Calculated results with some random noise added

| crystal | system | theory | remark | pairing energy (N_O^{•••••} + Si_Hf^{×} -> (N_O–Si_Hf)^{•••••}, energy cost of separating the pair) [eV] |
|---|---|---|---|---|
| ferroelectric orthorhombic hafnium oxide | complex formed by substitutional N on the O site and substitutional Si on the Hf site | approximate DFT-HSE06 | N_O–Si_Hf(+5) has rearranged away from the named sites; N_O–Si_Hf(+5) may not be converged; the host may rearrange around N_O(+5); N_O(+5) may not be converged | 3.28 |